ML-DD-r²SCANH with spin-orbit coupling gives Cu₂SnSiTe₂Se₂ (P1) a DD-r2SCANH minimum direct gap minus fundamental gap of 0.16 eV.

ML-DFT (r2SCAN) gives BaTiP₂ (Cccm) a magnetization M of 0.00 μB per atom.

ML-DFT (r2SCAN) gives CuMgOF₂ (P6₃/mmc) a μ_0M of 0.01 T.

ML-r²SCAN+rVV10 predicts that AgSr₃Pd (I4mm) has a second-order elastic constant C66 of 14 GPa.